Surrogate-model predictions

## P63/mmc Co(10-11) on R-3c NaNO3(0001)
ML-predicted r2SCAN+rVV10 results
remark: this method failed a lab check: work of separation
work of separation: 1.93 J/m²

## PtAl(100) grown on ScNbO$_{4}$(010)
ML-predicted r2SCAN+rVV10 results
remark: this method failed a lab check: work of separation
work of separation: 1.39 J/m²

## Re(10$\bar{1}$1) grown on Pt(110)
ML-predicted r2SCAN+rVV10 results
work of separation: 5.65 J/m²

## AlInAs$_{2}$(112) [zincblende (110)] grown on NaBr(110)
ML-predicted r2SCAN+rVV10 results
work of separation: 0.66 J/m²

## Fm-3m SrCl2(111) on F-43m CdSe(110)
ML-predicted r2SCAN+rVV10 results
work of separation: 0.36 J/m²

## Tl(0001) on TiO2-ended SrTiO3(001) (cubic perovskite structure)
ML-predicted r2SCAN+rVV10 results
remark: this method failed a lab check: a work of adhesion's change between two substrates
work of separation: 0.65 J/m²

## P6/mmm SrPd5(10-10) on Pnma Pt2Ge3(201)
ML-predicted r2SCAN+rVV10 results
work of separation: 3.31 J/m²

## SiGe(110) grown on cubic LaAlO$_{3}$(110)
ML-predicted r2SCAN+rVV10 results
work of separation: 2.03 J/m²

## P63/mmc Mg(10-10) on Pnma BaI2(001)
ML-predicted r2SCAN+rVV10 results
remark: this method failed a lab check: work of separation
work of separation: 0.35 J/m²

## Fm-3m VH2(111) on Im-3m W(110)
ML-predicted r2SCAN+rVV10 results
work of separation: 4.64 J/m²

## Pm-3m SrMg(100) on P-3m1 SiTe2(01-11)
ML-predicted r2SCAN+rVV10 results
work of separation: 2.28 J/m²

## TiAl$_{3}$(112) grown on Th(111)
ML-predicted r2SCAN+rVV10 results
work of separation: 2.56 J/m²

## Ni$_{3}$C(11$\bar{2}$3) grown on CoSn$_{2}$(101)
ML-predicted r2SCAN+rVV10 results
work of separation: 2.98 J/m²

## NbPd$_{3}$(001) grown on CrO$_{2}$(100)
ML-predicted r2SCAN+rVV10 results
work of separation: 3.15 J/m²

## CuS(0001) grown on TiGa$_{3}$(101)
ML-predicted r2SCAN+rVV10 results
work of separation: 1.86 J/m²

## P63/mmc Ru(10-10) on Cmcm Zr3AlN(021)
ML-predicted r2SCAN+rVV10 results
work of separation: 5.22 J/m²

## YPt$_{3}$(111) grown on V$_{3}$Sn(100)
ML-predicted r2SCAN+rVV10 results
work of separation: 3.65 J/m²

## PdHg(110) grown on Cr$_{3}$C$_{2}$(001)
ML-predicted r2SCAN+rVV10 results
work of separation: 2.74 J/m²

## P42/mnm TaO2(101) on Pnma CaTiO3(001)
ML-predicted r2SCAN+rVV10 results
remark: this method failed a lab check: work of separation
work of separation: 1.55 J/m²

## P4/mbm V3B2(100) on Fddd TiSi2(111)
ML-predicted r2SCAN+rVV10 results
work of separation: 4.52 J/m²

## IrO$_{2}$(100) grown on KPrTe$_{2}$(10$\bar{1}$4)
ML-predicted r2SCAN+rVV10 results
remark: this method failed a lab check: work of separation
work of separation: 1.77 J/m²

## hexagonal C(0001) grown on YbIn(111)
ML-predicted r2SCAN+rVV10 results
work of separation: 0.8 J/m²

## Fm-3m TaN(100) on Im-3m Mo(110)
ML-predicted r2SCAN+rVV10 results
work of separation: 4.01 J/m²

## Ag(100) grown on BaSnO$_{3}$(110)
ML-predicted r2SCAN+rVV10 results
remark: this method failed a lab check: work of separation
work of separation: 1.12 J/m²

## SrHfO$_{3}$(001) grown on cubic CsPbBr$_{3}$(110)
ML-predicted r2SCAN+rVV10 results
work of separation: 0.97 J/m²

## BaO-terminated BaSnO$_{3}$(001) (cubic perovskite type)–Y(0001) interface
ML-predicted r2SCAN+rVV10 results
remark: this method failed a lab check: a work of adhesion's change between two substrates
work of separation: 1.32 J/m²

## Pd$_{3}$Sn(110) grown on BiOBr(001)
ML-predicted r2SCAN+rVV10 results
remark: this method failed a lab check: work of separation
work of separation: 0.82 J/m²

## V$_{3}$Sb(100) grown on cubic HfO$_{2}$(110)
ML-predicted r2SCAN+rVV10 results
remark: this method failed a lab check: work of separation
work of separation: 1.88 J/m²

## Zr$_{3}$Te(101) grown on Tm$_{2}$O$_{2}$S(0001)
ML-predicted r2SCAN+rVV10 results
remark: this method failed a lab check: work of separation
work of separation: 1.94 J/m²

## Pd$_{4}$Se(110) grown on SrMg$_{2}$N$_{2}$(10$\bar{1}$1)
ML-predicted r2SCAN+rVV10 results
remark: this method failed a lab check: work of separation
work of separation: 2.26 J/m²

## NbTe$_{4}$(100) grown on MgAl$_{2}$Se$_{4}$(0001)
ML-predicted r2SCAN+rVV10 results
remark: this method failed a lab check: work of separation
work of separation: 0.23 J/m²

## Al(001) on Nb-ended NbB2(0001) (aluminium diboride structure)
ML-predicted r2SCAN+rVV10 results
remark: this method has passed no lab check, and failed one on pairs that react
work of separation: 4.4 J/m²